formula  space group  system  method  remark  result
hexagonal HfRuSn  P-62m, No. 189  V_Ru (q = 0), Ru-rich limit  ML-DFT-r2SCAN  -  formation energy E_f 1.33 eV
a-Si₀.₈Ti₀.₁₇Ca₀.₀₃O₁.₃₆N₀.₄₀₆  -  -  ML-r²SCAN+rVV10  a learned potential made the glass  mass density 2.69 g/cm^3
DyMnAl10Hg  P-6m2  -  ML-DFT-r2SCAN  -  formation energy per atom -0.15 eV atom⁻¹
Eu2Os2B2C  C2/m  -  ML-DFT-r2SCAN  -  unscreened plasma frequency 2.18 eV
a-In₂Si₂O₇ on a 4H-SiC substrate  -  -  ML-r²SCAN with hybrid band edges  a learned potential made the glass; this method failed a lab check  electron barrier height -0.76 eV
orthorhombic AlAsS₃  Pnma, No. 62  (001) face, from the bulk band edges  ML-r²SCAN+rVV10  -  E_vac − E_VBM 6.05 eV
Si(111) contacted by ZrGa₂, with Ir segregated at the interface  -  -  ML-DFT-r2SCAN  -  interface energy 0.28 J m⁻²
tetragonal Sr₃GeO₅  P4/ncc, No. 130  Cl_O, growth conditions most conducive to defect formation  ML-r²SCAN with HSE06 band edges  further charges may be stable  energy of defect formation with the Fermi level at the gap centre 0.68 eV